Machine-learning estimates, not calculations

Compound & Theory & Remark & W_sep [J/m2] \\
\hline
orthorhombic chrome carbide (001) on cubic cesium chloride (110) & estimated r2SCAN+rVV10 & this method failed a lab check: work of separation & 0.6 \\
rhombohedral KHoS2(0001) on orthorhombic calcium hydride (001) & estimated r2SCAN+rVV10 & - & 0.3 \\
tetragonal SrNb4O6(001) on cubic ScPdSb(100) & estimated r2SCAN+rVV10 & this method failed a lab check: work of separation & 1.2 \\
cubic NdMg2(111) on cubic silicon(111) & estimated r2SCAN+rVV10 & this method failed a lab check: work of separation & 3 \\
tetragonal Mn3Ga(001) on cubic AuZn(100) & estimated r2SCAN+rVV10 & - & 3 \\
P21/m HfSe3(10-1) on P63/mmc BaAgSb(10-10) & estimated r2SCAN+rVV10 & - & 0.9 \\
cubic tantalum nitride (100) on tetragonal dimolybdenum nitride (001) & estimated r2SCAN+rVV10 & - & 3.6 \\
cubic copper(110) on tetragonal indium(101) & estimated r2SCAN+rVV10 & - & 2.2 \\
cubic polonium(100) on tetragonal diplatinum silicide (101) & estimated r2SCAN+rVV10 & - & 1.4 \\
cubic trimolybdenum silicide (110) on tetragonal NbIr(101) & estimated r2SCAN+rVV10 & - & 4.5 \\
palladium(111) in contact with corundum-type gallium oxide (0001) & estimated r2SCAN+rVV10 & this method failed a lab check: a work of adhesion's change between two substrates & 1.4 \\
P3221 SiO2(10-10) on Cmc21 Zn2PN3(100) & estimated r2SCAN+rVV10 & - & 2.3 \\